# Neural-network predictions for possibly hypothetical materials (not simulated directly)

Calculations on interstitial selenium (Se<sub>i</sub>) in beryllium selenide (F-43m) (growth conditions giving the lowest defect formation energy) with ML-r²SCAN with HSE06 band edges (remark: further charges may be stable) yield an E<sub>f</sub>(q = +2, E<sub>F</sub> = E<sub>VBM</sub>) of 3.16 eV.

Calculations on a neutral oxygen-site vacancy (V<sub>O</sub>) in Hf3 O1 Zr1 (C2/c) with ML-r²SCAN+rVV10 yield a total magnetic moment difference (cell with one vacancy minus perfect cell) of 0.001 μB.

Calculations on Hf4Al2Ge12Pd6Pt9 (Immm) with ML-r²SCAN yield a reflectivity for light of wavelength 650 nm of 52.8 %.

Calculations on CoCu2Au (I4/mmm) with ML-r²SCAN yield a worst-axis ρ<sub>0λ</sub> of 14.5 ×10⁻¹⁶ Ω m².

With ML-r²SCAN + SOC, we obtain for Ag3 O6 Pa1 Sr2 (C222) a spin-splitting energy ΔE (VB) of 4.55 meV.

Calculations on Eu1 S4 Y2 (I-42d) with ML-r²SCAN shifted to the HSE06 gap yield a refractive index at 589 nm (E ⊥ c) of 2.76.

Calculations on ordered ZnSi<sub>0.75</sub>Sn<sub>0.25</sub>N<sub>2</sub> (Pnma) with ML-GW (G0W0 from r²SCAN) yield an estimated direct band gap of 3.63 eV.

With ML-r²SCAN+rVV10, we obtain for Bi1 La1 O1 Se2 (P-1) (T/K = 300) a heat-capacity-weighted anharmonic phonon linewidth as a percentage of frequency of 3.16.

Calculations on glassy tellurium bismuth titanium oxide (Bi/(Te+Bi+Ti) = 0.3, Ti/(Te+Bi+Ti) = 0.09) with ML-r²SCAN with HSE06's shift (remark: a learned potential made the glass; this method failed a lab check) yield a refractive index at 633 nm of 2.249.

With ML-r²SCAN+rVV10 shifted to the HSE06 gap, we obtain for K6 Mo1 P4 (P6<sub>3</sub>mc) a direct optical absorption onset E<sub>onset</sub> at 10 μm⁻¹ of 1.86 eV.

With ML-r²SCAN+rVV10, we obtain for P-3m1 Cs2PtC2(11-20) on Fm-3m Ir(111) a minimum interfacial distance of 3.04 angstrom.

Calculations on Ra2V2O7 (Imma) with ML-r²SCAN yield a polaron effective mass m<sub>p</sub>* (holes) of 10.7 m_0.

Calculations on BeFe3B17Au3 (P2/m) with ML-r²SCAN yield a magnitude of the spin polarization at the Fermi level of 1.4 %.

With ML-r²SCAN + SOC, we obtain for Ba2 Na1 O6 Pu1 (Fm-3m) a r2SCAN gap with SOC of 1.72 eV.

Calculations on F5H11Cl2NO2PtS (P1) with ML-r²SCAN+rVV10 shifted to the HSE06 gap yield a direct absorption coefficient at 589 nm of 0.0 per μm.

Calculations on Ru (0001) in contact with N-terminated Ta<sub>2</sub>N (−12−11) with ML-r²SCAN+rVV10 yield an interfacial distance of 1.45 angstrom.

Calculations on Ag4 Cu1 Pd4 (I4/mmm) with ML-r²SCAN yield a cell volume per atom of 15.6 Å³/atom.

With ML-r²SCAN, we obtain for Ca5Pt2Bi (I4/mcm) a N(E<sub>F</sub>) of 0.516 per eV per atom.

Calculations on RuRh3Ga4 (P4/mmm) with ML-r²SCAN yield an atomisation energy per atom including spin-orbit effects of 4.80 eV atom⁻¹.

Calculations on Cu1 Ge1 Rh1 Ru1 (F-43m) with ML-r²SCAN yield an ε<sub>2</sub> at 1 eV excluding the intraband (Drude) term of 22.2.

Calculations on C<sub>12</sub>H<sub>20</sub>CoSr<sub>6</sub>Te<sub>8</sub>S<sub>2</sub> (C2/m) with ML-r²SCAN+rVV10 yield an E<sub>coh</sub> per atom of 4.22 eV atom⁻¹.

With ML-r²SCAN, we obtain for B4 Dy1 Ni1 (I4/mmm) an ε<sub>2</sub> at 0.5 eV excluding the intraband (Drude) term of 47.

Calculations on Eu2 Mo1 O6 Pu1 (C2/m) with ML-r²SCAN+U yield a position of the lowest plasmon resonance of 9.6 eV.

With ML-r²SCAN+rVV10, we obtain for Ca6S5 (C2/m) an elastic constant C<sub>44</sub> of 41.2 GPa.